Predictions of a model fitted to DFT for materials that may not exist (not first-principles results).

Formula & Space group & Theory & Refractive index anisotropy (Δn) \\
\hline
BaNi2F6 & P-31m & ML-HSE06 & 0.015 \\
O4 Sr1 Zn3 & No. 190 & ML-r²SCANh, of the electrons alone, at long wavelengths & 0.013 \\
O7 W2 Y2 & No. 88 & ML-HSE06, on the structure from r²SCAN+U, of the electrons alone, at long wavelengths & 0.011 \\
Mo1 S8 W3 & No. 187 & ML-HSEsol, of the electrons alone, at long wavelengths & 1.413 \\
Sr8MgFe2Sn4Te15 & Pm-3 & ML-r²SCAN and r²SCAN+rVV10 & 0.022 \\
post-perovskite CaPtO$_{3}$ & - & ML-HSE06 & 0.406 \\
Li2 O3 Pb2 & No. 199 & ML-HSE06, of the electrons alone, at long wavelengths & 0.001 \\
F6 Mg1 Sr1 Zn1 & No. 163 & ML-HSE06 & 0.013 \\
Bi1 P2 & No. 4 & ML-r²SCAN and r²SCAN+rVV10 & 0.638 \\
elpasolite Rb$_{2}$NaErF$_{6}$ & - & ML-HSE06 & 0.000 \\
Ga1 O6 Pt1 Ta1 & No. 102 & ML-r2SCAN & 0.188 \\
B2 Mn1 O16 S4 & No. 14 & ML-r²SCAN+U and HSE06 & 0.026 \\
MgMnF4 & Cmmm & ML-r²SCAN+U and HSE06 & 0.024 \\
Ni1 O7 Se2 Sr1 & No. 40 & ML-HSE06 & 0.097 \\
Be2 O3 & No. 43 & ML-r2SCAN & 0.103 \\
Gd5 O20 Sb2 Ta3 & No. 2 & ML-HSE06 & 0.043 \\